Predictions of a model fitted to DFT for known or invented materials (not first-principles results):

amorphous Te54Si31Nb15 oxide was studied in ML-r²SCAN with HSE06's shift (remark: a learned potential made the glass; this method failed a lab check), where its estimated Tauc gap equals 3.75 eV.